Estimated by a model fitted to DFT

formula; symmetry; system; method; result
3C-CSi; -; tellurium–yttrium defect pair (TeC–YSi); ML-estimated DFT-HSE06; binding energy (positive if they attract) (Fermi level at the conduction band's bottom) 1.29 eV
HfSiO4; I41/amd; Ga on Si's site next to a vacancy of Si; estimated DFT-HSE06; binding energy (positive if they attract) (Ga_Si(-1) + v_Si(-1) → Ga_Si–v_Si(-2)) -0.13 eV
polar orthorhombic HfO2; Pca21; lutetium–magnesium defect pair (LuHf–MgHf); ML-estimated DFT-HSE06; binding energy (positive if they attract) (Lu_Hf(-1) + Mg_Hf(0) → Lu_Hf–Mg_Hf(-1)) 0.6 eV
cubic CdTe; -; arsenic–phosphorus defect pair (AsTe–PTe); surrogate DFT-HSE06; binding energy (positive if they attract) (between neutral defects) 0.82 eV
c-Si; -; silver–carbon defect pair (AgSi–CSi); surrogate DFT-HSE06; binding energy (positive if they attract) (between neutral defects) 0.77 eV
alpha-quartz SiO2; P3221; Be on Si's site next to interstitial Cr; ML-predicted DFT-HSE06; binding energy (positive if they attract) (Be_Si(-2) + Cr_i(0) → Be_Si–Cr_i(-2)) 0.74 eV
rutile O2Ti; -; iron–nitrogen defect pair (Fe_i–N_i); ML-DFT-HSE06; binding energy (positive if they attract) (Fe_i(+2) + N_i(+1) → Fe_i–N_i(+3)) 0.48 eV
InGaZnO4; P2/m; P on Ga's site next to interstitial F, an ordered alloy; ML-DFT-HSE06; binding energy (positive if they attract) (between neutral defects) 2.8 eV